# A fitted model's guesses for real and hypothetical materials

Crystal & Symmetry & Method & r2SCAN-calculated average linear thermal expansivity at room temperature [×10⁻⁶ K⁻¹] \\
\hline
In3GaGe4S4 & #35 & ML-r2SCAN+rVV10, quasi-harmonic to first order & 7.2 \\